Formula  Symmetry  Method  Result
Sn4Hf16TeC8S3  P321  ML-r2SCAN meta-GGA  plasma frequency 3.2 eV
SnHfAl2  P4/nmm  ML-r²SCAN+rVV10, from the Fermi surface  mean plasma frequency 4.5 eV
YZr3N  Cmcm  ML-r2SCAN meta-GGA  plasma energy in r2SCAN 2.6 eV
MgPdAs  F-43m  ML-r2SCAN meta-GGA  plasma frequency 6.1 eV
RuPt3Ni2  P4/mmm  ML-r2SCAN meta-GGA  plasma frequency 5.9 eV
Ni5Zn6  Immm  ML-r2SCAN meta-GGA  plasma frequency 4.9 eV
Hf3Si2Sn4Au18  P-62m  ML-r2SCAN meta-GGA  plasma frequency 3.5 eV
ZnRh2Sb  P4/mmm  ML-r2SCAN meta-GGA  plasma frequency 5.3 eV
Mo3SnRh4La2  P-4m2  ML-r2SCAN meta-GGA  plasma frequency 3.0 eV
Sn2SmHf6  P-62m  ML-r2SCAN meta-GGA  plasma frequency 2.7 eV
Zn2Ba6N  Fm-3m  ML-r2SCAN meta-GGA  plasma frequency 2.3 eV
Pd3Y2Sr  C2/m  ML-r2SCAN meta-GGA  plasma frequency 3.7 eV
Zr7Sc3C9  P1  ML-r2SCAN meta-GGA  plasma energy in r2SCAN 2.6 eV
Ti2Sc15Hf2Sb2As10  P63mc  ML-r2SCAN meta-GGA  plasma frequency 1.7 eV
Ir6Gd12Ge  P31m  ML-r2SCAN meta-GGA  plasma frequency 1.7 eV
Sn2CoHf6  P-62m  ML-r2SCAN meta-GGA  plasma frequency 3.7 eV
Y2Ir3PdAu4  P-4m2  ML-r2SCAN meta-GGA  plasma frequency 3.3 eV
MgScLa4  P4/mmm  ML-r2SCAN meta-GGA  plasma frequency 3.0 eV
AlCoV6  Pm-3  ML-r2SCAN meta-GGA  plasma frequency 2.8 eV
BiNi5Si  P4/mmm  ML-r2SCAN meta-GGA  plasma frequency 3.8 eV
MgCu2Ge2  P4/mbm  ML-r2SCAN meta-GGA  plasma frequency 5.7 eV
Al5Cu4  R-3m  ML-r2SCAN meta-GGA  plasma frequency 6.0 eV
Al2Sr3Si2  Immm  ML-r2SCAN meta-GGA  plasma frequency 2.3 eV
Pt6Cu7MnTi5Ta  P3m1  ML-r2SCAN meta-GGA  plasma frequency 2.3 eV
Co24Fe5  P-1  ML-r2SCAN meta-GGA  plasma frequency 6.2 eV
AuCu7  C2/m  ML-r2SCAN meta-GGA  plasma frequency 8.0 eV
Ga2Ru3PdHf3  P-62m  ML-r2SCAN meta-GGA  plasma frequency 3.4 eV
AlFeCo3Ag7  P-6m2  ML-r2SCAN meta-GGA  plasma frequency 4.9 eV
Si3Pd2Ta4  C2/m  ML-r2SCAN meta-GGA  plasma frequency 3.1 eV
InIr2Ca2  C2/c  ML-r2SCAN meta-GGA  plasma frequency 2.6 eV
IrCa2As  Amm2  ML-r2SCAN meta-GGA  plasma frequency 2.5 eV
Sc6RhAs2S3  P4/mmm  ML-r²SCAN+rVV10  plasma frequency 3.4 eV